Crystal	Symmetry	Theory	Debye characteristic temperature from the first moment of the phonon spectrum [K]
Cs2B12Cl12	R-3	ML-r²SCAN	828
SrZr(AsO4)2	C2/m	ML-r²SCAN	737
BaCoP2O7	P21/c	ML-r2SCAN+U	895
Fe3GaO6	Pna21	ML-r2SCAN+U	708
LiLuMgNbBO7	P1	ML-r²SCAN	834
CaTa2F12	C2	ML-r2SCAN+rVV10	564
Th2Nb2SbAuO12	C2/c	ML-r²SCAN	651
Rb2WTe4O12	C2/c	ML-r²SCAN	613
GaGeSe	P-3m1	ML-r2SCAN+rVV10	326
LaCoGe3	I4mm	ML-r²SCAN	303
Mg2NbInGeO8	Cm	ML-r²SCAN	745
PdInCrO6	P42nm	ML-r²SCAN	742
Sr4Cu4SbTe3S2	P3m1	ML-r2SCAN+rVV10	240
AgFeRhF6	P312	ML-r2SCAN+U	495
ZnTl2Se4	Pmmm	ML-r2SCAN+rVV10	217
Na9Ac3Al2F24	P4/mmm	ML-r²SCAN	483
UH4As8O6	P21/c	ML-r2SCAN+rVV10	935
Y(GaH4)3	Fm-3c	ML-r²SCAN	1624
Rb3Nb2Cl9	P63/mmc	ML-r2SCAN+rVV10	292
K3P6N11	P4132	ML-r²SCAN	1060
Cs2Ga2O(PO4)2	P-1	ML-r²SCAN	818
BeVTe3	P21/m	ML-r2SCAN+rVV10	340
Cs2Hf6GeN10	P-1	ML-r²SCAN	653
Ca4TaC4	P-1	ML-r²SCAN	639